a-Si28.7Ta8.6O30.8N32
functional: ML-r²SCAN with HSE06's shift
remark: a learned potential made the glass; this method failed a lab check
estimated Tauc bandgap E_g: 3.6 eV

Y5Zn4Ru [P4/mmm]
functional: ML-r2SCAN
plasma frequency: 3.9 eV

Na3Ag3W2O6F6 [R-3], hydrogen interstitial (H(i))
functional: ML-HSE06
remark: further charges may be stable
(-1/0) charge transition level above the VBM: 3.1 eV

CuInO2 (copper indium oxide) [I-42d]
functional: ML-r²SCAN, quasi-harmonic to first order
average linear CTE at 300 K (r2SCAN): 7 10⁻⁶/K

Ba2PaP3 [Immm]
functional: ML-r2SCAN
high-frequency dielectric constant ε_∞ (r2SCAN): 12

AgPdGa [Pnma], neutral vacancy on the silver sublattice (V(Ag)), Ag-rich conditions
functional: ML-r2SCAN
ΔE_f: 0.6 eV

MgPd(100) [Pm-3m]/PdSb2(111) [Pa-3] interface
functional: ML-r²SCAN+rVV10
remark: this method failed a lab check
work of separation: 2.7 J/m²

CdBiF6 [C2/c]
functional: ML-r2SCAN
electron effective mass m*: 1.2 m₀

film of ZnIn2Se4(001) [I-4] on GaAs(110) [F-43m]
functional: ML-r²SCAN+rVV10 with HSE06 band edges
valence-band offset (ZnIn2Se4 minus GaAs): -0.7 eV

Cu3Se2SO12 [P21]
functional: ML-HSE06
estimated electronic band gap: 3.7 eV

KScP2O7 (potassium scandium pyrophosphate) [C2], calculated at 300 K
functional: ML-r2SCAN
isotope-pure lattice thermal conductivity (LTC): 2.1 W/(m·K)

LaTe2S [Cmcm], neutral S vacancy, S-rich
functional: ML-r2SCAN
ΔE_f: 3.2 eV

clinosafflorite (cobalt diarsenide), As–Co antisite pair, charge: 0
functional: ML-r2SCAN
energy required to interchange two atoms on nearby lattice sites: 4.6 eV

Al6GeSi(111) [Pm]
functional: ML-r2SCAN
work function Φ: 4.1 eV

PbHfO3/K0.5Na0.5NbO3 on GdScO3(001)
functional: an ML model of a dielectric-dependent hybrid with spin–orbit coupling
remark: this method failed a lab check
conduction-band offset (K0.5Na0.5NbO3 minus PbHfO3): -1.0 eV

Sr8YV3O16 [P4/m], neutral vacancy on the strontium sublattice (v(Sr)), Sr-rich conditions
functional: ML-r2SCAN
ΔE_f: 3.9 eV